These calculated values have been blurred a little, so none is exact.

The approximate PBE0 data give the E(2+/0) - E$_{VBM}$ for a pair made of hydrogen in an interstitial position and hydrogen in an interstitial position in fluorite calcium fluoride as 4.69 eV.
For the energy to move the impurity from the main interface site to the As site in the fourth atomic layer of GaAs of the In$_{0.25}$Ga$_{0.75}$As/GaAs(001) heterostructure with an interfacial As atom replaced by P (1.56×10¹⁴ per cm²), approximate DFT-r2SCAN yields -0.02 eV.
Going by approximate DFT-r2SCAN, the energy change on moving from the main interface site to an interstitial site in the interface for H as an interstitial at the interface of Ge on Si(001) (1.69×10¹⁴ per cm²) should be 0.0 eV.
For the tin–vacancy pair moving on the titanium sublattice in anatase titanium dioxide (q = -4) (remark: The r2SCAN search in 96 sites also met a path whose top is at only about 2.1 eV), the approximate DFT-r2SCAN maximum saddle-point energy of jumps in which the solute moves is about 2.71 eV.
Modelling a pair made of a gallium-on-zinc antisite and a gallium-on-zinc antisite in IGZO (P2/m, an ordered alloy) with approximate DFT-HSE06, one finds that the association energy for Ga$_{\mathrm{Zn}}^{+}$ + Ga$_{\mathrm{Zn}}^{+}$ → (Ga$_{\mathrm{Zn}}$–Ga$_{\mathrm{Zn}}$)$^{2+}$ (positive means attraction) is about -0.15 eV.
